Estimates from a network trained on simulations for possibly hypothetical materials (not first-principles results):

monoclinic Ga$_{2}$O$_{3}$(100)/Zr$_{3}$GeO$_{8}$(001)
functional: ML-r²SCAN+rVV10 with HSE06 band edges
barrier height for holes going from the film to the substrate: 0.56 eV

Na2MnSnS4 (space group No. 10), H_i
functional: ML-r²SCAN+rVV10 with HSE06 band edges
remark: further charges may be stable
(+1/0) donor level above the valence band: 0.99 eV

Sb$_{2}$SiSe$_{4}$ (space group P4$_{2}$/m)
functional: ML-HSE
ε$_{inf}$: 7.61

Pt(001) on top of Li$_{3}$PO$_{4}$(010) (lithiophosphate structure)
functional: ML-r²SCAN+rVV10 with HSE06 band edges
electron barrier height: 4.92 eV

BaAs$_{3}$ (space group R$\bar{3}$m), arsenic–barium anti-site defect pair, charge: 0
functional: ML-r²SCAN
site-exchange energy for two neighboring atoms: 3.15 eV

Ga$_{3}$Mn$_{2}$ (space group P4$_{1}$32)
functional: ML-r²SCAN
formation energy: -0.09 eV per atom

1L PtSe$_{2}$ contacted by Rh(111)
functional: ML-r²SCAN+rVV10
unrelaxed work of adhesion: 1.84 J/m²

AlAs(110)/NbFeSb(100) interface
functional: ML-r²SCAN+rVV10
remark: this method failed a lab check
W$_{sep}$: 1.77 J/m²

Mg(0001)/ZnGa$_{2}$O$_{4}$(110) interface
functional: ML-r²SCAN+rVV10
remark: this method failed a lab check
W$_{sep}$: 2.02 J/m²

TaB on AlGaAs2(001)
functional: ML-r²SCAN with HSE06 band edges
remark: this method failed a lab check
electron barrier height: 0.95 eV

amorphous Hf0.5Si0.5O1.45N0.36 on Si
functional: ML-r²SCAN with hybrid band edges
remark: a learned potential made the glass; this method failed a lab check
barrier height for electrons going from the semiconductor to the insulator: 1.64 eV

Cu3AgBe2 (space group Imm2), (110) surface
functional: ML-RPBE
OH adsorption energy (RPBE): -0.87 eV

Sr2SnGeW2O12 (space group P2/c)
functional: ML-HSE
estimated energy gap: 4.70 eV

InN(11$\bar{2}$0)/Bi$_{2}$GeTe$_{4}$(0001)
functional: ML-r²SCAN+rVV10 with HSE06 band edges
barrier height for holes going from the film to the substrate: -0.54 eV

MoPd$_{3}$ (space group Fm$\bar{3}$m)
functional: ML-GGA-PBEsol
bulk resistivity at room temperature: 19.6 μΩ-cm

CeGe3O8 (space group No. 1), Tm_Ce
functional: an ML model of the study of a defect (r²SCAN, against HSE06's band edges, with one trapped carrier's self-interaction removed)
remark: further charges may be stable
defect formation enthalpy at mid-gap E$_{F}$ under the growth conditions most favourable to the defect: 1.01 eV